Machine-learning estimates, not calculations

At the surrogate HSE06 level, the Ga-on-N substitution directly beside Nb occupying one B site in c-BN (remark: shallow levels aren't counted) shows a +1/0 charge-state transition energy above the VBM of 2.86 eV. At the ML-HSE06 level, calcium on the zirconium site next to a Na_i interstitial in monoclinic ZrO2 (P21/c) (remark: shallow levels aren't counted) shows a transition level for +1/-1 relative to the VBM of 1.08 eV. At the estimated HSE06 level, a nearest-neighbor pair of an antimony atom occupying an aluminum site and nitrogen at an oxygen site in sapphire (Al2O3) (remark: shallow levels aren't counted) shows a E(+2/+1) − E_VBM of 1.15 eV. At the surrogate HSE06 level, one F atom in an interstitial position paired with Ti substituting for In at nearest-neighbour distance in crystalline InGaZnO4, with Ga and Zn ordered in rows (remark: shallow levels aren't counted) shows a transition level for +1/0 relative to the VBM of 0.62 eV. At the ML-predicted HSE06 level, Be on the C sublattice and Be occupying one C site on neighbouring sites in diamond (remark: shallow levels aren't counted) shows a +1/0 ionization level above the VBM of 0.2 eV. At the surrogate HSE06 level, the P_O-Cu_i pair in bixbyite In2O3 (Ia-3) (remark: shallow levels aren't counted) shows a transition level above valence band (+4/+2) of 1.24 eV. According to surrogate HSE06, Zn on Al's site next to interstitial Na in wurtzite AlN (P63mc) (remark: shallow levels aren't counted) has a (+1/0) level measured from the valence band maximum of 0.34 eV. According to ML-predicted HSE06, niobium on the zirconium site paired with titanium on the zirconium site in zircon (ZrSiO4) (remark: shallow levels aren't counted) has a ε(0/-1) above the valence band maximum of 4.03 eV. At the ML-predicted HSE06 level, a complex of phosphorus substituting for hafnium and an extra, interstitial fluorine atom in Hf0.5Zr0.5O2 in hafnia's polar orthorhombic form, with Hf and Zr in alternate (001) planes (remark: shallow levels aren't counted) shows a -2/-4 level, VBM-referenced of 5.1 eV. According to ML-estimated HSE06, the Cl_O substitutional defect and a single N atom replacing O side by side in hexagonal La2O3 (P-3m1) (remark: shallow levels aren't counted) has a ε(+1/0) above the valence band maximum of 2.19 eV. According to ML-HSE06, the Fe_Hf-V_Hf pair in HfO2 (Pca21) (remark: shallow levels aren't counted) has a ε(-1/-2) referenced to the valence band edge of 1.79 eV. According to estimated HSE06, O at an interstitial site and substitutional Te on the O site side by side in cubic Sc2O3 (Ia-3) (remark: shallow levels aren't counted) has a transition level above valence band (+2/0) of 2.16 eV. At the ML-estimated HSE06 level, the B_Si-K_i complex in β-Si3N4 (remark: shallow levels aren't counted) shows a transition level above valence band (+1/0) of 0.4 eV. According to ML-estimated HSE06, S on O's site next to interstitial N in quartz (SiO2) (P3221) (remark: shallow levels aren't counted) has a E(0/-1) − E_VBM of 4.22 eV. At the ML-estimated HSE06 level, substitutional In on the Sn site adjacent to In occupying one Sn site in rutile SnO2 (remark: shallow levels aren't counted) shows a ε(-1/-2) referenced to the valence band edge of 1.26 eV. At the ML-estimated HSE06 level, a complex of interstitial O and Fe at an interstitial site at nearest-neighbour separation in wurtzite ZnO (P63mc) (remark: shallow levels aren't counted) shows a ε(+2/+1) referenced to the valence band edge of 1.46 eV. At the ML-estimated HSE06 level, the nearest-neighbour configuration of the Hf_Mo substitutional defect and Mn at an interstitial site in molybdenite (MoS2) (P63/mmc) (remark: shallow levels aren't counted) shows a transition level above valence band (+1/0) of 0.06 eV. According to ML-predicted HSE06, substitutional Ba on the Ge sublattice next to the Ge vacancy in α-quartz GeO2 (P3121) (remark: shallow levels aren't counted) has a transition level above valence band (-3/-4) of 5.18 eV. According to ML-estimated HSE06, the As_O substitutional defect in the first coordination shell of Sn on the Ga sublattice in beta-Ga2O3 (C2/m) (remark: shallow levels aren't counted) has a transition level above valence band (+4/+2) of 1.23 eV. According to ML-estimated HSE06, B substituting for C paired with P at a site normally held by C at nearest-neighbour distance in 3C-SiC (remark: shallow levels aren't counted) has a +1/0 level, VBM-referenced of 0.43 eV. According to ML-predicted HSE06, the nearest-neighbour pair of the Ag_Si substitutional defect and one Ni atom in an interstitial position in silicon (remark: shallow levels aren't counted) has a thermodynamic charge transition level (0/-1) from the valence band of 0.69 eV. At the ML-estimated HSE06 level, Lu on Zn's site next to a vacancy of Zn in zinc-blende ZnTe (remark: shallow levels aren't counted) shows a transition level above valence band (+1/0) of 0.13 eV. At the ML-estimated HSE06 level, a complex of P in place of one Ga atom and Y substituting for Ga in wurtzite GaN (remark: shallow levels aren't counted) shows a transition level above valence band (+2/0) of 2.89 eV. At the estimated HSE06 level, the Ca_W-N_S complex in bulk 2H-WS2 (remark: shallow levels aren't counted) shows a transition level above valence band (-1/-2) of 0.72 eV.